Compound & Space group & Theory & Bulk modulus K [GPa] \\
\hline
K2Ca2Si2O7 & C2/m & ML-r²SCAN & 84 \\